Output of a DFT surrogate for known or invented materials (not simulated directly).

Crystal; Space group; Functional; Estimated band gap volume deformation potential [eV]
LiMgMoF6; P-31c; ML-r²SCAN+U; -0.77
MgCo2S4; P2/m; ML-DFT (r2SCAN); 0.94
Ca2ZrO3; R-3; ML-DFT (r2SCAN); 0.86
Sr2Ni4AsP3O16; C2; ML-r²SCAN+U; -0.60
BiAgMo2O8; I-4m2; ML-DFT (r2SCAN); 5.05
LiAlBr4; I-4; ML-r²SCAN+rVV10; -0.62
Mg30BeZnO32; P4/mmm; ML-DFT (r2SCAN); -9.28
SrLa2SiO6; C2/c; ML-DFT (r2SCAN); -1.85
Si2Ag2Te7O6; R3m; ML-r²SCAN+rVV10; 1.30
C20H12Ni3S2O12; P-1; ML-r²SCAN+rVV10; 0.96
LiScMo2O8; P-1; ML-DFT (r2SCAN); 0.67
NbZnCdBS6; Pm; ML-DFT (r2SCAN); 1.01
La2MgRuO6; P21/c; ML-r²SCAN+U; 0.72
Al2GaAs9O27; Pc; ML-DFT (r2SCAN); -4.74
Mg2PSe; Cmmm; ML-DFT (r2SCAN); -1.54
ZrNCl; P4/nmm; ML-DFT (r2SCAN); 1.14
Rb2NaTlF6; Fm-3m; ML-DFT (r2SCAN); -2.29
H3Co(CO3)(PO4); P2_1; ML-r²SCAN+U; 1.33
ordered CaTe0.75Se0.25; P2/c; ML-r²SCAN+rVV10; 2.83
Si6H6B4O2; P4_2/mnm; ML-r²SCAN+rVV10; 1.71
Ra5AlRu2O11; Pnma; ML-DFT (r2SCAN); 0.43
AgCuF3; Cmcm; ML-r²SCAN+U; 2.63
Sr3ZnTiO6; P3_2; ML-DFT (r2SCAN); -0.57
C6Br6CdCl2N4; P2_1/c; ML-r²SCAN+rVV10; 0.67